Estimates from a network trained on simulations for real and hypothetical materials (not calculations).

With an ML model of a dielectric-dependent hybrid + SOC, we obtain for the β-(InxGa1−x)2O3 (x = 0.25)/β-(AlxGa1−x)2O3 (x = 0.75) heterojunction, pseudomorphic on β-Al0.75Ga1.25O3(010) (remark: this method failed a lab check) a band offset VBM(β-In0.5Ga1.5O3) − VBM(β-Al1.5Ga0.5O3) of 0.2 eV.

Calculations on Sr6BiFe(BO3)6 (R-3) with ML-HSE yield an optical dielectric constant of 3.3.

With ML-r2SCAN+rVV10 with HSE06 band edges, we obtain for Al on Mg's site in Mg3TeSe2 (Cc) (remark: further charges may be stable) a transition level ε(+1/0) measured from the VBM of 3.0 eV.

Calculations on PdIrNi6 (P4/mmm) with ML-r²SCAN yield a G of 97 GPa.

With ML-r2SCAN+rVV10, we obtain for amorphous zirconium titanium phosphorus oxide (Ti/(Zr+Ti+P) = 0.42, P/(Zr+Ti+P) = 0.12) (remark: a learned potential made the glass) a density ρ of 4.4 g/cm³.

Calculations on the In0.5Al0.5As0.3125P0.6875/In0.0625Al0.4375Ga0.5P0.75Sb0.25 heterojunction, pseudomorphic on In0.125Ga0.875As(001) with ML-HSE06 + SOC (remark: this method failed a lab check) yield a band offset VBM(In0.5Al0.5As0.3125P0.6875) − VBM(In0.0625Al0.4375Ga0.5P0.75Sb0.25) of -0.5 eV.

Calculations on a Cl_i center in Cd3HgS4 (P-43m) with an ML model of the study of a defect (r2SCAN+rVV10, against HSE06's band edges) (remark: further charges may be stable) yield a ΔEf of the defect at midgap under optimal growth conditions for its formation of 1.9 eV.

With ML-r2SCAN+rVV10, we obtain for a film of Ni3P(110) (I-4) on AlSb(111)A (F-43m), fit 3 (remark: this method failed a lab check) an ideal work of separation (W_sep) of 1.8 J m-2.

Calculations on a-Ag-S-Te (21 at.% S and 17 at.% Te, balance Ag) with ML-r2SCAN+rVV10 (remark: a learned potential made the glass) yield a Young's modulus of 39 GPa.

With ML-r²SCAN, we obtain for TaAuMg4 (F-43m) a ΔEf of 0.0 eV atom⁻¹.

With ML-r²SCAN, we obtain for the CaLa–a-HfO2 interface (remark: a learned potential made the glass; this method failed a lab check) a WF_eff of 3.2 eV.

Calculations on the InP/Zn0.6875Mg0.3125S0.5625Se0.4375 heterojunction, pseudomorphic on InP(001) with ML-HSE06 + SOC (remark: this method failed a lab check) yield a band offset CBM(Zn0.6875Mg0.3125S0.5625Se0.4375) − CBM(InP) of 0.5 eV.

With ML-r2SCAN+rVV10, we obtain for C3H5N9O3 (P21) an effective mass of electrons of 12 m_0.

Calculations on interstitial Se in YLa3Se6 (P21/m) with an ML model of the study of a defect (r2SCAN+rVV10, against HSE06's band edges) (remark: further charges may be stable) yield a ΔEf of the defect at midgap under optimal growth conditions for its formation of 1.4 eV.

Calculations on the FeRu–a-HfO2 interface, interfacial oxygen 2 nm⁻² with ML-r²SCAN (remark: a learned potential made the glass) yield an unrelaxed work of adhesion of 2.2 J m-2.

With ML-r²SCAN, we obtain for Ni2NbB2 (Pmmn) a G of 141 GPa.